Estimates for ideal, clean interfaces

At the ML-r2SCAN+rVV10 level, Cr2AlC(10-10) [P63/mmc] with a Co2MnSn(100) [Fm-3m] overlayer shows an ideal work of separation of 3.36 J m-2.
According to ML-r2SCAN+rVV10, F-43m GaAs(111)A on P63/mmc SrIn2P2(0001) has an ideal work of separation of 1.54 J m-2.
At the ML-r2SCAN+rVV10 level, F-43m AlAs(110) on P4mm PbTiO3(100) shows an ideal work of separation of 1.08 J m-2.
According to ML-r2SCAN+rVV10, the W(110)/KCl(001) (rock salt structure) interface (remark: this method failed a lab check: a work of adhesion's change between two substrates) has an ideal work of separation of 0.45 J m-2.
At the ML-r2SCAN+rVV10 level, Pm-3m HoMg(100) on R-3m LiPb(11-20) shows an ideal work of separation of 1.67 J m-2.
According to ML-r2SCAN+rVV10, P-6m2 ZrTe(10-10) on P-3m1 HfS2(0001) (remark: this method failed a lab check: work of separation) has an ideal work of separation of 0.29 J m-2.
According to ML-r2SCAN+rVV10, CaF2(110) [Fm-3m] with a ZrB2(11-20) [P6/mmm] overlayer (remark: this method failed a lab check: work of separation) has an ideal work of separation of 1.06 J m-2.
According to ML-r2SCAN+rVV10, LaOCl(001) [P4/nmm] with a PrOCl(001) [P4/nmm] overlayer has an ideal work of separation of 0.79 J m-2.
At the ML-r2SCAN+rVV10 level, W2C(101) [Pbcn] with a TiB2(10-12) [P6/mmm] overlayer shows an ideal work of separation of 4.92 J m-2.
According to ML-r2SCAN+rVV10, SiSe2(010) [Ibam] with an YbIn(100) [Pm-3m] overlayer (remark: this method failed a lab check: work of separation) has an ideal work of separation of 1.49 J m-2.
According to ML-r2SCAN+rVV10, CuAlS2(101) [I-42d] with a Ca2GeO4(010) [Pnma] overlayer has an ideal work of separation of 1.71 J m-2.
At the ML-r2SCAN+rVV10 level, I4/mmm Li2CN2(101) on R3m InSe(0001) shows an ideal work of separation of 0.3 J m-2.
At the ML-r2SCAN+rVV10 level, BaNiO3(10-10) [P63/mmc] with a Mg(10-11) [P63/mmc] overlayer (remark: this method failed a lab check: work of separation) shows an ideal work of separation of 2.47 J m-2.
According to ML-r2SCAN+rVV10, CaMg2Bi2(0001) [P-3m1] with an Os(0001) [P63/mmc] overlayer (remark: this method failed a lab check: work of separation) has an ideal work of separation of 2.05 J m-2.
At the ML-r2SCAN+rVV10 level, Co2MnSi(111) [Fm-3m] with a Co2MnGa(100) [Fm-3m] overlayer shows an ideal work of separation of 4.81 J m-2.
According to ML-r2SCAN+rVV10, Pm-3m LaSn3(110) on Fd-3m LaNi2(100) has an ideal work of separation of 2.37 J m-2.